Throughout this document, values are a machine-learned model's estimates of what the named functional would produce, not calculations or measurements. Some random noise has been added.

Question: For the B3InV cluster in diamond cubic Si (Fd-3m) (remark: all defects neutral), what is the overall binding energy in ML-predicted HSE06? Answer: 3.5 eV.
We consider Ag_Ge–Mg_Ge in zinc-blende Si0.5Ge0.5 (ordered alloy phase), for which the ML-predicted HSE06 binding energy (positive if they attract) (between neutral defects) is about 0.3 eV.
We consider an antimony substitutional on germanium next to a tungsten interstitial in zinc-blende SiGe (F$\bar{4}$3m, an ordered alloy), for which the ML-predicted HSE06 pair binding energy (> 0 is attractive) for neutral defects is about 0.0 eV.
Method: ML-predicted HSE06; property: binding energy of the complex for neutral pair from neutral constituents (positive = bound); structure: the sodium-strontium pair (Na_Ge–Sr_Ge) in germanium; value: 2.9 eV.
Within ML-predicted HSE06, the binding energy Eb for neutral defects (energy released on pairing) for Ni at an interstitial site adjacent to a substitutional Cu impurity (Ni_{i}–Cu_{Si}) in diamond cubic silicon (Fd-3m) comes to 1.94 eV.
Property: pair binding energy (energy cost of separating the pair) for neutral pair from neutral constituents; system: the Crᵢ-La_{Si} associate in diamond cubic silicon; ML-predicted HSE06 value: 2.26 eV.
Modelling the complex formed by substitutional Ag and W in an interstitial position in diamond cubic silicon with ML-predicted HSE06, one finds that the binding energy (neutral pair from neutral constituents, > 0 is attractive) is about 1.6 eV.
We report the ML-predicted HSE06 binding energy (positive if they attract) (between neutral defects) for Ag on Si's site next to interstitial Pd in diamond cubic Si (Fd-3m) as 1.5 eV.
